# Surrogate-model predictions for possibly hypothetical materials (not simulated directly)

We ran ML-r2SCAN+rVV10 with HSE06 band edges on the TbHg (100) (Pm-3m)/TiO2 (110) (P42/mnm) contact (remark: this method failed a lab check; 4f levels left out) and found that its ΦBp is 3.0 eV.

We ran ML-r2SCAN on O5TiY2 (space group P21/c, #14) (temp. 300 K) and found that its heat-carrier mean free path (median) is 33 nm.

When Co6Mn6Y (space group Immm, #71) is calculated with ML-r2SCAN, the unscreened Drude plasma frequency ħω_p is 2.8 eV.

When Ba2MnCl6 (space group P21/c) is calculated with ML-r2SCAN+U, the ΔE to next VB (same spin) is 0.00 eV.

When Cu14Pt8Rh7 (space group P21/c, #14) is calculated with ML-r2SCAN, the cohesion energy calculated with SO coupling is 4.7 eV/atom.

We ran ML-r2SCAN on Cu5Ga18Os7Ti6Zn (space group Pmmn, #59) and found that its L* is 77.

When lithium metaplumbate (space group C2/m, #12) is calculated with ML-r2SCAN+U shifted to the HSE06 gap, the long-wavelength limit of the optical refractive index n∞ is 2.1.

We ran ML-r2SCAN + SOC on selenium(IV) fluoride (space group P212121, #19) and found that its Eg (r2SCAN+SOC) is 5.1 eV.

We ran ML-r2SCAN on Au2Ge2Sr3Ta2Zn2 (space group P63/mmc, #194) and found that its −ε′/ε″ (633 nm) is 0.0.

When CuIn3Pd3 (space group R-3m, #166) is calculated with ML-r2SCAN, the λ at the reflectance dip is 446 nm.

We ran ML-r2SCAN+rVV10 on Fd-3m LaNi2(110) on Cmc21 Bi2SiO5(100) and found that its interface dipole is -2.0 eV.

When Ir12Sc3Zr (space group P4/mmm, #123) is calculated with ML-r2SCAN, the volume-normalised absorption cross-section of a small spherical particle in water over 700–1350 nm is 3.4 μm²/μm³.

We ran ML-r2SCAN+rVV10 on the Ni (111)/V-terminated SrVO3 (001) interface and found that its interlayer distance at the interface is 1.9 Å.

When Hf6TiZn5 (space group Immm, #71) is calculated with ML-r2SCAN, the imaginary part of the interband dielectric function at 0.75 eV is 37.

We ran ML-r2SCAN+rVV10 on Cl15I15Pd2Rb18Se4 (space group P2, #3) and found that its ZPVE is 18 meV atom⁻¹.

When CrMo4Si3 (space group I4/mcm, #140) is calculated with ML-r2SCAN, the d(log moment)/d(log volume) is 2.6.

When Mg4Pd5Ti (space group P4/mmm, #123) is calculated with ML-r2SCAN, the calculated density is 7.1 g/cm3.

When I4/m Ga2Te5(100) on P42/mbc PdSe(001) is calculated with ML-r2SCAN+rVV10, the shortest interatomic distance across the interface is 2.5 Å.

When Ra3MnV2O9 (space group P-3m1) is calculated with ML-r2SCAN+U, the ΔE to next VB (same spin) is 0.01 eV.

We ran ML-r2SCAN on BrO2V (space group P21/m, #11) and found that its dE_g/dP is -52 meV/GPa.

We ran ML-r2SCAN on Ag3Au4Cu (space group I4/mmm, #139) and found that its spin polarization at the Fermi level is -6 %.

We ran ML-r2SCAN+rVV10 on Hf2Se2V (space group P21/m, #11) and found that its formation enthalpy with spin-orbit coupling is -1.0 eV/atom.

When La2TeO6 (space group P21/c) is calculated with ML-r2SCAN shifted to the HSE06 gap, the long-wavelength Δn is 0.03.

When LaNi2AsGe (space group P4/nmm) is calculated with ML-r2SCAN, the calculated density is 7.9 g/cm3.